rhombohedral Ga2O3(0001) contacted by Ti2AlC(0001), fit 2 was studied in ML-r²SCAN+rVV10 with HSE06 band edges (remark: this method failed a lab check), where its electron barrier equals 0.09 eV.